Estimated by a model fitted to DFT

Q: What does ML-predicted HSE06 give for phosphorus at the oxygen position neighboring aluminum at the hafnium position (P_O–Al_Hf) in monoclinic HfO2 in P2_1/c (remark: shallow levels aren't counted)?
A: The transition level (+2/+4) above Ev is 2.28 eV.

Q: What does ML-predicted HSE06 give for Ba on Zr's site next to interstitial Cu in monoclinic ZrO2 in P21/c (remark: shallow levels aren't counted)?
A: The double donor level (+1/+2) above Ev is 1.14 eV.

Task: estimate the ML-HSE06 result for nitrogen at the oxygen position neighboring potassium at the gallium position (N_O–K_Ga) in monoclinic Ga2O3 (remark: shallow levels aren't counted).
Answer: donor level (0/+1) above Ev 2.06 eV

Task: estimate the ML-predicted HSE06 result for Ge on Si's site next to interstitial vanadium (V, which isn't a vacancy) in α-quartz SiO2 in P3221 (remark: shallow levels aren't counted).
Answer: acceptor level (−1/0) above Ev 6.22 eV